Surrogate-model predictions

Cu(111) bonded to Mo-terminated Mo3Si(110)
functional: ML-r2SCAN+rVV10
remark: this method has passed no lab check, and failed one on pairs that react
work of separation: 4.1 J/m²

ZrPtGe(100) on top of KZnF3(110)
functional: ML-r2SCAN+rVV10
remark: this method failed a lab check: work of separation
work of separation: 2.1 J/m²

CrSb(0001) on top of WSe2(0001)
functional: ML-r2SCAN+rVV10
remark: this method failed a lab check: work of separation
work of separation: 0.6 J/m²

NiSi2(111) on top of TaSi2(10-10)
functional: ML-r2SCAN+rVV10
work of separation: 2.8 J/m²

Ta2GaC(0001) on top of ZrRh3(110)
functional: ML-r2SCAN+rVV10
work of separation: 5.7 J/m²

Th(100) on top of GaAs(100)
functional: ML-r2SCAN+rVV10
remark: this method failed a lab check: work of separation
work of separation: 2.9 J/m²

rock-salt NbN(100) on top of ZrS2(0001)
functional: ML-r2SCAN+rVV10
remark: this method failed a lab check: work of separation
work of separation: 1.3 J/m²

Mo(100) on top of NaI(100)
functional: ML-r2SCAN+rVV10
remark: this method failed a lab check: work of separation
work of separation: 0.8 J/m²

Im-3m Mo(110) on Pnma PbBi2S4(001)
functional: ML-r2SCAN+rVV10
remark: this method failed a lab check: work of separation
work of separation: 2.5 J/m²

Tl(0001) bonded to Ta2O5(100)
functional: ML-r2SCAN+rVV10
remark: this method failed a lab check: a work of adhesion's change between two substrates
work of separation: 0.5 J/m²

Sn(110) on top of ScNiSb(110)
functional: ML-r2SCAN+rVV10
remark: this method failed a lab check: work of separation
work of separation: 1.8 J/m²

Cu(100) on top of InI(111)
functional: ML-r2SCAN+rVV10
remark: this method failed a lab check: work of separation
work of separation: 1 J/m²

Fm-3m TbAs(100) on P63/mmc Ti3Al(0001)
functional: ML-r2SCAN+rVV10
work of separation: 2.4 J/m²

Pt(001) bonded to C-terminated WC(0001)
functional: ML-r2SCAN+rVV10
remark: this method has passed no lab check, and failed one on pairs that react
work of separation: 4.9 J/m²

P4/nmm ZrSiSe(001) on I4/mcm Hf2Si(101)
functional: ML-r2SCAN+rVV10
work of separation: 1.5 J/m²

NbAs(001) on top of YAg(110)
functional: ML-r2SCAN+rVV10
work of separation: 3.1 J/m²

FeRh(100) on top of AgInO2(01-12)
functional: ML-r2SCAN+rVV10
remark: this method failed a lab check: work of separation
work of separation: 2.5 J/m²

Al(111) bonded to CaSnO3(001)
functional: ML-r2SCAN+rVV10
remark: this method failed a lab check: a work of adhesion's change between two substrates
work of separation: 1.9 J/m²

Sb(0001) on top of HfGe2(021)
functional: ML-r2SCAN+rVV10
work of separation: 0.7 J/m²

Fm-3m Cu(110) on P-6m2 TaN(10-10)
functional: ML-r2SCAN+rVV10
work of separation: 2 J/m²

Cmcm ScGe2(010) on P63/mmc SrAgP(0001)
functional: ML-r2SCAN+rVV10
remark: this method failed a lab check: work of separation
work of separation: 1.5 J/m²

CoGa(111) on top of MnPt(001)
functional: ML-r2SCAN+rVV10
work of separation: 4.4 J/m²

Pb(111) on top of BeS(111)A
functional: ML-r2SCAN+rVV10
remark: this method failed a lab check: work of separation
work of separation: 0.6 J/m²

Ir2Si(001) on top of AgLaOS(001)
functional: ML-r2SCAN+rVV10
remark: this method failed a lab check: work of separation
work of separation: 1.9 J/m²

Fd-3m SrPd2(110) on Cmcm ZrGe2(021)
functional: ML-r2SCAN+rVV10
work of separation: 2.5 J/m²

Mo3Si(100) on top of Tm(10-10)
functional: ML-r2SCAN+rVV10
work of separation: 3.5 J/m²

In(101) on top of Ag3Sn(001)
functional: ML-r2SCAN+rVV10
work of separation: 1.2 J/m²

K3As(0001) on top of Ta3N5(110)
functional: ML-r2SCAN+rVV10
work of separation: 0.8 J/m²

V3B4(112) on top of PrOCl(001)
functional: ML-r2SCAN+rVV10
remark: this method failed a lab check: work of separation
work of separation: 0.5 J/m²

cubic GaN(111)B on top of BaSb2O6(11-20)
functional: ML-r2SCAN+rVV10
work of separation: 2.2 J/m²

Fm-3m Co2MnGe(100) on C2/m TiO(20-1)
functional: ML-r2SCAN+rVV10
work of separation: 3.9 J/m²

PtCoO2(0001) on top of NiCl2(0001)
functional: ML-r2SCAN+rVV10
remark: this method failed a lab check: work of separation
work of separation: 0.9 J/m²